{"compound": "Pb₄Sn₂Sb₂O₁₃", "space_group": "No. 44", "method": "ML-DFT (r2SCAN)", "conduction-band effective mass [m₀]": 0.4}
{"compound": "Cs₂Rb₂CdP₂", "space_group": "No. 166", "method": "ML-r²SCAN+rVV10", "conduction-band effective mass [m₀]": 0.3}